ML-RPBE predicts that orthorhombic Cu15SeS8(102) surface in Pnma, #62 has a DFT-RPBE adsorption energy E_ads of O of 1.66 eV.